Estimated by a model fitted to DFT

Calculations on interstitially diffusing Ga [-1] in Al2O3 (corundum) with estimated r2SCAN yield a long-range migration barrier of 1.58 eV.